A machine-learned model estimated all of the following values to approximate the stated functional; they are not calculations or measurements. Some random noise has been added.

In the ML-estimated DFT-HSE06 description of a single chromium interstitial trapped by a single S3V defect in Ge (germanium) (remark: all defects neutral), the stepwise interstitial binding energy is 2.3 eV.
Using ML-estimated DFT-HSE06, we find that the total vacancy-dopant binding energy for a monovacancy with two Sb and one As substituted in its first shell in Si (remark: all defects neutral) is 4.9 eV.
At the ML-estimated DFT-HSE06 level, the attachment energy (one extra neutral interstitial joining a neutral cluster, positive if bound) for the defect in α-Ge made by adding the S_i defect to a monovacancy with four N substituted in its first shell is 2.08 eV.
For an extra nickel atom between lattice sites held at a vacancy with two In on neighbouring lattice sites in Ge (remark: all defects neutral), the ML-estimated DFT-HSE06 incremental interstitial binding energy is 2.13 eV.
If ML-estimated DFT-HSE06 is used for the (Pd_Ge–O_Ge) defect complex in zinc-blende Si0.5Ge0.5 (alloy with ordered site occupancy), the resulting E_b (neutral defects, energy cost of separating the pair) is 1.18 eV.
The interstitial-to-cluster binding energy obtained with ML-estimated DFT-HSE06 for an extra palladium atom between lattice sites attached to a single NV defect in α-germanium (remark: all defects neutral) is 3.1 eV.
Based on ML-estimated DFT-HSE06, the pairing energy (> 0 is attractive) for neutral defects for the O(i)–Al(Si) center in diamond cubic Si is estimated at about 0.4 eV.
Within the ML-estimated DFT-HSE06 approximation, the total neutral-cluster binding energy for a dopant-vacancy complex of composition BiB2V in α-germanium takes the value 2.01 eV.
The binding energy E$_b$ (neutral defects, positive means attraction) for the Ga–Cr complex ($\mathrm{Ga_{Ge}}$–$\mathrm{Cr_{i}}$) in germanium, according to ML-estimated DFT-HSE06, is 1.06 eV.
With ML-estimated DFT-HSE06, the pairing energy (neutral pair from neutral constituents, > 0 is attractive) for the Mg-B pair (Mg(Si)–B(Si)) in diamond cubic Si is about 0.5 eV.
For the Se_Ge-Hf_Ge complex in Ge, we find the ML-estimated DFT-HSE06 binding energy (positive if they attract) (between neutral defects) to be 1.4 eV.
At the ML-estimated DFT-HSE06 level, the E<sub>b</sub> for neutral defects (energy cost of separating the pair) for the Zr<sub>Si</sub>-Pt<sub>i</sub> associate in zinc blende Si<sub>0.5</sub>Ge<sub>0.5</sub> (ordered alloy) is 2.0 eV.
For a system consisting of the Sc_i defect added to the AsV complex in Si (silicon), the ML-estimated DFT-HSE06 interstitial detachment energy (cost of moving the added interstitial far from the cluster, all species neutral) is 3.10 eV.
The binding energy (positive if they attract) (between neutral defects) that ML-estimated DFT-HSE06 assigns to Sc on Si's site next to Sn on Si's site in diamond cubic Si (Fd-3m) is about 0.30 eV.
Evaluating the pair binding energy for neutral pair from neutral constituents (energy released on pairing) for an O–Nb defect pair (O_Si–Nb_i) in diamond cubic Si (Fd-3m) with ML-estimated DFT-HSE06 gives 2.1 eV.
Result for the Pt–Sn complex (Pt_Ge–Sn_Si) in zinc-blende SiGe (#216, an ordered alloy), ML-estimated DFT-HSE06 level, binding energy of the complex (energy released on pairing) for neutral pair from neutral constituents: about 0.3 eV.
